Machine-learning estimates, not calculations

{"formula": "Au (111) on a NdN (100) substrate", "xc": "ML-r2SCAN+rVV10", "remark": "this method failed a lab check: work of separation", "work of separation [J/m^2]": 1.68}
{"formula": "CaCd2P2 (0001) on a RbLuO2 (10-14) substrate", "xc": "ML-r2SCAN+rVV10", "work of separation [J/m^2]": 0.69}
{"formula": "HfN (100) on a ZrTe (11-20) substrate", "xc": "ML-r2SCAN+rVV10", "work of separation [J/m^2]": 1.63}
{"formula": "NbSi2 (10-10) on a TiC (100) substrate", "xc": "ML-r2SCAN+rVV10", "work of separation [J/m^2]": 2.64}
{"formula": "Pnma PtGe(001) on R32 Ni3Se2(10-11)", "xc": "ML-r2SCAN+rVV10", "work of separation [J/m^2]": 1.27}
{"formula": "Ag (110) on a hexagonal MoS2 (0001) substrate", "xc": "ML-r2SCAN+rVV10", "remark": "this method failed a lab check: work of separation", "work of separation [J/m^2]": 0.84}
{"formula": "Cr (110)/spinel-structured MgAl2O4 (001) interface", "xc": "ML-r2SCAN+rVV10", "remark": "this method failed a lab check: a work of adhesion's change between two substrates", "work of separation [J/m^2]": 1.31}
{"formula": "Fm-3m Al(100) on Pm-3m SrZrO3(110)", "xc": "ML-r2SCAN+rVV10", "remark": "this method failed a lab check: work of separation", "work of separation [J/m^2]": 1.4}
{"formula": "Ni2Si (001) on a CuGaO2 (01-12) substrate", "xc": "ML-r2SCAN+rVV10", "remark": "this method failed a lab check: work of separation", "work of separation [J/m^2]": 1.45}
{"formula": "PdHg (110) on a PdTe (10-10) substrate", "xc": "ML-r2SCAN+rVV10", "work of separation [J/m^2]": 1.28}
{"formula": "Ag(001) on LiYF4(112) (scheelite structure)", "xc": "ML-r2SCAN+rVV10", "remark": "this method failed a lab check: a work of adhesion's change between two substrates", "work of separation [J/m^2]": 0.38}
{"formula": "ZnSnSb2 (110) on a BaF2 (110) substrate", "xc": "ML-r2SCAN+rVV10", "work of separation [J/m^2]": 0.5}
{"formula": "LaH2 (111) on a CaS (100) substrate", "xc": "ML-r2SCAN+rVV10", "remark": "this method failed a lab check: work of separation", "work of separation [J/m^2]": 0.61}
{"formula": "Ti2GaN (10-10) on a LaN (100) substrate", "xc": "ML-r2SCAN+rVV10", "remark": "this method failed a lab check: work of separation", "work of separation [J/m^2]": 1.1}
{"formula": "ZrN (100) on an Ag2GeO3 (001) substrate", "xc": "ML-r2SCAN+rVV10", "remark": "this method failed a lab check: work of separation", "work of separation [J/m^2]": 2.13}
{"formula": "Ti (0001)/litharge-structured SnO (001) interface", "xc": "ML-r2SCAN+rVV10", "remark": "this method failed a lab check: a work of adhesion's change between two substrates", "work of separation [J/m^2]": 1.49}
{"formula": "Co2MnSi (110) on an Ag2GeS3 (100) substrate", "xc": "ML-r2SCAN+rVV10", "remark": "this method failed a lab check: work of separation", "work of separation [J/m^2]": 1.61}
{"formula": "LuRh2 (100) on a Nb3Si (100) substrate", "xc": "ML-r2SCAN+rVV10", "work of separation [J/m^2]": 4.58}
{"formula": "Mo5Si3 (100) on a Mo3Si (100) substrate", "xc": "ML-r2SCAN+rVV10", "work of separation [J/m^2]": 4.62}
{"formula": "Co2Al9 (001) on a NiAl (110) substrate", "xc": "ML-r2SCAN+rVV10", "work of separation [J/m^2]": 3.03}
{"formula": "hexagonal ZnS (10-10) [4H polytype] on a PbS (111) substrate", "xc": "ML-r2SCAN+rVV10", "work of separation [J/m^2]": 0.33}
{"formula": "LaRh2 (110) on a Ti (0001) substrate", "xc": "ML-r2SCAN+rVV10", "work of separation [J/m^2]": 4.49}
{"formula": "LuPd (110) on a Nb4AlC3 (0001) substrate", "xc": "ML-r2SCAN+rVV10", "work of separation [J/m^2]": 3.37}
{"formula": "hexagonal BN (0001) on a ZrCoBi (110) substrate", "xc": "ML-r2SCAN+rVV10", "work of separation [J/m^2]": 0.41}
{"formula": "MgBe2N2 (10-11) on a HfSe3 (001) substrate", "xc": "ML-r2SCAN+rVV10", "work of separation [J/m^2]": 0.63}
{"formula": "CsCl (100) on an AlAs (110) substrate", "xc": "ML-r2SCAN+rVV10", "work of separation [J/m^2]": 0.71}
{"formula": "I4/mmm In(101) on P213 CoSi(100)", "xc": "ML-r2SCAN+rVV10", "work of separation [J/m^2]": 1.91}
{"formula": "Cu (110) on a RbLaSe2 (0001) substrate", "xc": "ML-r2SCAN+rVV10", "remark": "this method failed a lab check: work of separation", "work of separation [J/m^2]": 0.33}
{"formula": "Im-3m Mo(100) on Pm-3n Nb3Pt(100)", "xc": "ML-r2SCAN+rVV10", "work of separation [J/m^2]": 4.91}
{"formula": "TaB2 (10-12) on a Rh (100) substrate", "xc": "ML-r2SCAN+rVV10", "work of separation [J/m^2]": 5.18}
{"formula": "NbRu (101) on a Pt2Ge3 (100) substrate", "xc": "ML-r2SCAN+rVV10", "work of separation [J/m^2]": 3.56}
{"formula": "Fd-3m TiW(100) [bcc (100)] on P63mc BeO(11-20)", "xc": "ML-r2SCAN+rVV10", "remark": "this method failed a lab check: work of separation", "work of separation [J/m^2]": 2.29}